* interface of AlxGa1−xN (x = 0.5625) with InxAl1−xN (x = 0.1875) on a (10−10) ZnO substrate: ML-HSE06 with spin–orbit coupling (remark: this method failed a lab check) valence band offset ΔEv (positive if lower in In0.1875Al0.8125N) 0.01 eV
* interface of ZnTe with Zn0.3125Mg0.6875Se0.3125Te0.6875 on a (001) GaSb substrate: ML-HSE06 with spin–orbit coupling (remark: this method failed a lab check) valence band offset ΔEv (positive if lower in Zn0.3125Mg0.6875Se0.3125Te0.6875) 0.63 eV
* interface of In0.5Al0.125Ga0.375P with GaAs1−xPx (x = 0.75) on a (110) GaAs substrate: ML-HSE06 with spin–orbit coupling (remark: this method failed a lab check) valence band offset ΔEv (positive if lower in GaAs0.25P0.75) -0.29 eV
* InAs/Al0.9375Ga0.0625As0.3125Sb0.6875 on AlAs0.625Sb0.375(001): ML-HSE06 with spin–orbit coupling (remark: this method failed a lab check) valence band offset ΔEv (positive if lower in Al0.9375Ga0.0625As0.3125Sb0.6875) -0.09 eV
* interface of InxAl1−xN (x = 0.25) with Mg0.375Cd0.0625Zn0.5625O on a (0001) GaN substrate: ML-HSE06 with spin–orbit coupling (remark: this method failed a lab check) valence band offset ΔEv (positive if lower in Mg0.375Cd0.0625Zn0.5625O) 0.05 eV
* interface of GaP with Al0.5Ga0.5As0.0625P0.9375 on a (001) GaAs substrate: ML-HSE06 with spin–orbit coupling (remark: this method failed a lab check) valence band offset ΔEv (positive if lower in Al0.5Ga0.5As0.0625P0.9375) 0.29 eV
* interface of ZnxCd1−xSe (x = 0.5625) with MgS1−xSex (x = 0.6875) on a (001) InP substrate: ML-HSE06 with spin–orbit coupling (remark: this method failed a lab check) valence band offset ΔEv (positive if lower in MgS0.3125Se0.6875) 0.96 eV
* In0.1875Al0.8125P/Zn0.8125Mg0.1875Se on GaAs(001): ML-HSE06 with spin–orbit coupling (remark: this method failed a lab check) valence band offset ΔEv (positive if lower in Zn0.8125Mg0.1875Se) 0.28 eV
* interface of InxGa1−xAs (x = 0.5) with Cd0.1875Mg0.8125S0.5625Se0.4375 on a (001) Zn0.75Cd0.25Se substrate: ML-HSE06 with spin–orbit coupling (remark: this method failed a lab check) valence band offset ΔEv (positive if lower in Cd0.1875Mg0.8125S0.5625Se0.4375) 1.92 eV
* In0.3125Ga0.6875As/Ge on AlAs(001): ML-HSE06 with spin–orbit coupling (remark: this method failed a lab check) valence band offset ΔEv (positive if lower in Ge) -0.44 eV
* interface of InxGa1−xAs (x = 0.5625) with AlxGa1−xAs (x = 0.875) on a (001) In0.25Al0.75As substrate: ML-HSE06 with spin–orbit coupling (remark: this method failed a lab check) valence band offset ΔEv (positive if lower in Al0.875Ga0.125As) 0.53 eV
* In0.5625Al0.1875Ga0.25As/In0.0625Al0.25Ga0.6875Sb on InP(001): ML-HSE06 with spin–orbit coupling (remark: this method failed a lab check) valence band offset ΔEv (positive if lower in In0.0625Al0.25Ga0.6875Sb) -0.89 eV
* interface of Al0.125Ga0.875As0.375Sb0.625 with GaAs1−xSbx (x = 0.4375) on a (001) Si0.96875Ge0.03125 substrate: ML-HSE06 with spin–orbit coupling (remark: this method failed a lab check) valence band offset ΔEv (positive if lower in GaAs0.5625Sb0.4375) 0.16 eV
* interface of Al0.8125Ga0.1875As0.375Sb0.625 with InAs1−xSbx (x = 0.1875) on a (001) InAs0.8125Sb0.1875 substrate: ML-HSE06 with spin–orbit coupling (remark: this method failed a lab check) valence band offset ΔEv (positive if lower in InAs0.8125Sb0.1875) 0.02 eV
* GaAs0.375Sb0.625/CdSe0.8125Te0.1875 on GaSb(001): ML-HSE06 with spin–orbit coupling (remark: this method failed a lab check) valence band offset ΔEv (positive if lower in CdSe0.8125Te0.1875) 1.05 eV
* interface of In0.1875Al0.125Ga0.6875As with In0.4375Ga0.5625As0.75Sb0.25 on a (110) InP substrate: ML-HSE06 with spin–orbit coupling (remark: this method failed a lab check) valence band offset ΔEv (positive if lower in In0.4375Ga0.5625As0.75Sb0.25) -0.30 eV
* Hg0.3125Zn0.6875S/In0.1875Al0.8125As0.0625P0.9375 on GaAs(001): ML-HSE06 with spin–orbit coupling (remark: this method failed a lab check) valence band offset ΔEv (positive if lower in In0.1875Al0.8125As0.0625P0.9375) -0.36 eV
* In0.75Ga0.25Sb/In0.6875Al0.125Ga0.1875Sb on In0.8125Al0.1875Sb(001): ML-HSE06 with spin–orbit coupling (remark: this method failed a lab check) valence band offset ΔEv (positive if lower in In0.6875Al0.125Ga0.1875Sb) 0.05 eV
* interface of InxGa1−xAs (x = 0.4375) with Al0.375Ga0.625As0.5625Sb0.4375 on a (110) InP substrate: ML-HSE06 with spin–orbit coupling (remark: this method failed a lab check) valence band offset ΔEv (positive if lower in Al0.375Ga0.625As0.5625Sb0.4375) -0.18 eV
* interface of ZnSe with GaP on a (110) ZnS substrate: ML-HSE06 with spin–orbit coupling (remark: this method failed a lab check) valence band offset ΔEv (positive if lower in GaP) -0.26 eV
* interface of ZnTe with In0.875Al0.125As0.375P0.625 on a (001) In0.75Al0.25As substrate: ML-HSE06 with spin–orbit coupling (remark: this method failed a lab check) valence band offset ΔEv (positive if lower in In0.875Al0.125As0.375P0.625) 0.26 eV
* In0.375Ga0.625As0.75P0.25/In0.875Ga0.125P on In0.875Al0.125P(001): ML-HSE06 with spin–orbit coupling (remark: this method failed a lab check) valence band offset ΔEv (positive if lower in In0.875Ga0.125P) 0.39 eV
* interface of In0.125Al0.8125Ga0.0625N with AlxGa1−xN (x = 0.6875) on a (0001) GaN substrate: ML-HSE06 with spin–orbit coupling (remark: this method failed a lab check) valence band offset ΔEv (positive if lower in Al0.6875Ga0.3125N) -0.04 eV
* Zn0.5625Cd0.4375S0.125Se0.875/In0.375Ga0.625As0.8125Sb0.1875 on InP(001): ML-HSE06 with spin–orbit coupling (remark: this method failed a lab check) valence band offset ΔEv (positive if lower in In0.375Ga0.625As0.8125Sb0.1875) -1.09 eV
* interface of In0.5Ga0.5As0.6875Sb0.3125 with GaAs1−xSbx (x = 0.5) on a (110) InP substrate: ML-HSE06 with spin–orbit coupling (remark: this method failed a lab check) valence band offset ΔEv (positive if lower in GaAs0.5Sb0.5) 0.04 eV
* interface of Zn0.5Cd0.5S0.8125Te0.1875 with Ge on a (001) Si0.125Ge0.875 substrate: ML-HSE06 with spin–orbit coupling (remark: this method failed a lab check) valence band offset ΔEv (positive if lower in Ge) -1.33 eV
* interface of GaP with GaAs on a (001) GaAs substrate: ML-HSE06 with spin–orbit coupling (remark: this method failed a lab check) valence band offset ΔEv (positive if lower in GaAs) -0.28 eV
* interface of InxGa1−xP (x = 0.875) with MgS1−xTex (x = 0.25) on a (110) In0.75Al0.25P0.9375Sb0.0625 substrate: ML-HSE06 with spin–orbit coupling (remark: this method failed a lab check) valence band offset ΔEv (positive if lower in MgS0.75Te0.25) 0.81 eV
* interface of Zn0.875Cd0.125S0.375Se0.625 with AlAs1−xSbx (x = 0.6875) on a (001) InP substrate: ML-HSE06 with spin–orbit coupling (remark: this method failed a lab check) valence band offset ΔEv (positive if lower in AlAs0.3125Sb0.6875) -1.19 eV
* interface of Si1−xSnx (x = 0.125) with Si1−xGex (x = 0.21875) on a (001) Sn substrate: ML-HSE06 with spin–orbit coupling (remark: this method failed a lab check) valence band offset ΔEv (positive if lower in Si0.78125Ge0.21875) -0.02 eV
* interface of InxAl1−xP (x = 0.6875) with Si1−xGex (x = 0.1875) on a (001) Si0.875Ge0.125 substrate: ML-HSE06 with spin–orbit coupling (remark: this method failed a lab check) valence band offset ΔEv (positive if lower in Si0.8125Ge0.1875) -0.19 eV
* interface of MgS1−xSex (x = 0.125) with CdS on a (110) GaAs substrate: ML-HSE06 with spin–orbit coupling (remark: this method failed a lab check) valence band offset ΔEv (positive if lower in CdS) -0.83 eV